Predictions of a model fitted to DFT for known or invented materials (not simulated directly)

With ML-r2SCAN meta-GGA, we obtain for the YMgGa(10-10) surface [P6$_3$/mmc] a vacuum work function of 3.41 eV.
Calculations on LaHSe [P63/mmc] with ML-r2SCAN+rVV10 yield a m$_e$* of 0.42 m_e.
Calculations on the a-B$_{0.7}$Be$_{0.3}$O$_{1.35}$/GaN insulator-semiconductor interface with ML-r2SCAN with hybrid band edges (remark: a learned potential made the glass; this method failed a lab check) yield a conduction band offset (CBO, B$_{0.7}$Be$_{0.3}$O$_{1.35}$ relative to GaN) of 4.44 eV.
With ML-r2SCAN with HSE06 band edges, we obtain for O-terminated diamond(110) contacted by Er$_3$Si$_5$ (remark: this method failed a lab check; 4f levels left out) a barrier height Φ$_{Bn}$ of 2.73 eV.
Calculations on BaSiF$_6$ [F-43m] with ML-r2SCAN meta-GGA yield a m$_e$* of 0.56 m_e.
With ML-r2SCAN meta-GGA, we obtain for amorphous SiO$_2$/HfO$_2$ with a mixed-oxide dipole layer (50% Ba, 50% W) (remark: a learned potential made the glass; this method failed a lab check; the HfO2 is largely crystalline) a change in threshold voltage of -0.815 V.
Calculations on Mo on AlGaN2(000-1) with ML-r2SCAN with HSE06 band edges (remark: this method failed a lab check) yield a barrier height Φ$_{Bn}$ of 1.90 eV.
With ML-r2SCAN+rVV10, we obtain for K2Ag2HfS4 [C222] an effective mass of a hole (m*$_h$) of 0.97 m_e.
With ML-r2SCAN meta-GGA, we obtain for amorphous B79As21 oxide (remark: a learned potential made the glass) a zero-frequency dielectric constant of 4.31.
Calculations on amorphous Zr84Co16 oxynitride with 43% N with ML-r2SCAN with HSE06's shift (remark: a learned potential made the glass; this method failed a lab check) yield a predicted band gap energy by the Tauc method of 3.03 eV.
Calculations on glassy B$_{61}$N$_{32}$Sc$_7$ (2.605 g/cm3) with ML-r2SCAN+rVV10 (remark: a learned potential made the glass) yield an energy of formation of -0.66 eV atom⁻¹.
With ML-r2SCAN meta-GGA, we obtain for LiBrO$_4$ [I-4] a m$_e$* of 0.97 m_e.
Calculations on Mg2Hf7C3N6 [P-31m] with ML-DFT (PBEsol) yield a G of 177 GPa.
With ML-r2SCAN meta-GGA, we obtain for amorphous B55Si26Y19 oxide (remark: a learned potential made the glass) a zero-frequency dielectric constant of 6.37.
Calculations on the SrFePdGaAl(110) surface [Fmm2] with ML-r2SCAN meta-GGA yield a vacuum work function of 3.46 eV.
Calculations on TiN(001) bonded to LiGaO$_2$(100) (β-NaFeO2 structure) with ML-r2SCAN+rVV10 (remark: this method failed a lab check) yield an interfacial cleavage energy of 1.96 J/m^2.
With an ML model of a learned potential, we obtain for amorphous Si83Ta17 oxide a specific mass of 3.02 g cm⁻³.
Calculations on 1L-Sb$_2$Te$_3$ in contact with Ti(10-11) with ML-r2SCAN+rVV10 yield a work of adhesion W$_{adh}$ for rigid separation of 4.44 J/m^2.
Calculations on zinc at the barium position (Zn$_{Ba}$) in Ba$_4$CuAsS$_3$ [P6$_3$/mmc] with ML-HSE06 hybrid DFT (remark: further charges may be stable) yield a (0/−1) level relative to the valence band maximum of 1.17 eV.
Calculations on glassy In$_{57}$Te$_{41}$Mg$_2$ with ML-r2SCAN+rVV10 (remark: a learned potential made the glass) yield an energy of formation of -0.22 eV atom⁻¹.
With ML-r2SCAN+rVV10, we obtain for the orthorhombic SrRuO$_3$(010)/cubic TiN(100) interface, lattice match 2 (remark: this method failed a lab check) a work of separation (WoS) of 3.66 J/m^2.
Calculations on Li$_6$ScMg$_6$AlP$_8$ [F-43m] with ML-r2SCAN meta-GGA yield a G of 38.6 GPa.
Calculations on monoclinic CaGa$_2$O$_4$ with ML-HSE06 hybrid DFT yield an optical permittivity ε$_{opt}$ of 3.04.
With ML-r2SCAN meta-GGA, we obtain for YAuGe [Pbam] an incompressibility of 102 GPa.